La2FeCoW2O12 (Cmc21) was studied in ML-r2SCAN+U, where its modulus of elasticity in shear equals 58 GPa.
The (0001) surface of Sc2PdAl3 (R-3m) was studied in ML-r2SCAN meta-GGA, where its specific surface energy equals 1.66 J/m².